A fitted model's guesses for known or invented materials (not simulated directly)

crystal & space group & system & theory & remark & result \\
\hline
amorphous germanium-antimony-selenium (16 at.% Ge, 8 at.% Sb and 76 at.% Se) & - & - & ML-r2SCAN+rVV10 & a learned potential made the glass & mass per unit volume 4.39 g/cm³ \\
orthorhombic GaO3Y & Pnma & N_O & ML-r2SCAN with HSE06 band edges & further charges may be stable & trap level E_t − E_v (0/-1) 2.34 eV \\
amorphous phosphorus-tellurium (6 at.% P and 94 at.% Te) & - & - & ML-r2SCAN+rVV10 & a learned potential made the glass & formation energy 0.15 eV per atom \\
monoclinic Ge14SiSr10Ti2Zn5 & C2/m & - & ML-DFT-r2SCAN & - & plasma energy ħω_p 1.76 eV \\
orthorhombic S4SnSr2 & Ama2 & Mn_Sn & ML-r2SCAN+rVV10 with HSE06 band edges & further charges may be stable & trap level E_t − E_v (0/-1) 1.71 eV \\
hexagonal PdRh3Ti2 & P6/mmm & pair of Rh_Pd and Pd_Rh antisite defects, charge: 0 & ML-DFT-r2SCAN & - & defect formation energy E_form of a closely spaced antisite pair 0.10 eV \\
Lu3Pt4Sn4 & Imm2 & (011) surface & ML-RPBE & - & energy of hydrogen adsorption with the revised Perdew–Burke–Ernzerhof (RPBE) functional -0.28 eV \\
rhombohedral Ge7Hg8O24Zr & R3 & - & ML-r2SCANh & without LO-TO splitting & maximum zone-center phonon frequency (no LO-TO splitting) 807 cm-1 \\
BaMg2P2 & P-3m1 & Cr on Mg's site & ML-r2SCAN+rVV10 with HSE06 band edges & further charges may be stable & trap level E_t − E_v (+1/0) 0.77 eV \\
triclinic Ag15Cd8KS32Si8 & P1 & (100) facet & ML-DFT-r2SCAN & - & E_surf 0.31 J/m2 \\
film of Rh (111) on MgTiO3 (0001) (ilmenite type) & - & - & ML-r2SCAN+rVV10 with HSE06 band edges & - & electron injection barrier 2.28 eV \\
orthorhombic BiLaSc2Te4 & Cmmm & - & ML-r2SCAN+rVV10 & - & shear modulus G 26.2 GPa \\
film of cubic YMg (110) on hexagonal InGaO3 (10-10) & - & - & ML-r2SCAN+rVV10 & this method failed a lab check & W_sep 3.21 J/m2 \\
KTaxNb1−xO3 (x = 0.75)/LaxY1−xLuO3 (x = 0.5) heterojunction (substrate: SrHfO3(001)) & - & - & an ML model of a dielectric-dependent hybrid with spin–orbit coupling & this method failed a lab check & valence band offset E_v(KTa0.75Nb0.25O3) − E_v(La0.5Y0.5LuO3) -0.16 eV \\
Na2Ge2O5 & Pbca & (121) surface, from the bulk band edges & ML-DFT-HSE06 & - & E_vac − E_VBM 7.92 eV \\
triclinic Al2AuCu6 & P-1 & - & ML-DFT-r2SCAN & - & estimated electronic band gap 0.00 eV \\
GaP1−xSbx (x = 0.625)/GaAs1−xPx (x = 0.4375) heterojunction (substrate: ZnS0.5Se0.5(001)) & - & - & ML-HSE06 with spin–orbit coupling & this method failed a lab check & conduction band offset E_c(GaAs0.5625P0.4375) − E_c(GaP0.375Sb0.625) 0.23 eV \\
monolayer GaTe on VTe2 & - & - & ML-r2SCAN+rVV10 & - & work of adhesion W_adh for rigid separation 0.24 J/m2 \\
YIn2S4 & R-3m & - & ML-r2SCAN+rVV10 & - & incompressibility 34.6 GPa \\
Ba(110) on V-ended SrVO3(001) (cubic perovskite structure) & - & - & ML-r2SCAN+rVV10 & this method failed a lab check & W_sep 2.52 J/m2 \\
rhombohedral K2LuNdTe4 & R-3m & (0001) facet & ML-DFT-r2SCAN & 4f levels left out & E_vac − E_VBM 2.06 eV \\
cubic AlHfMn2 & Fm-3m & (110) facet & ML-DFT-r2SCAN & - & workfunction 4.25 eV \\
AlBiMg2O2S2 & R3 & - & ML-DFT-HSE06 & - & estimated electronic band gap 0.76 eV \\
amorphous Ta55Hf29N16 oxide & - & - & ML-DFT-r2SCAN & a learned potential made the glass & static k value 17.4 \\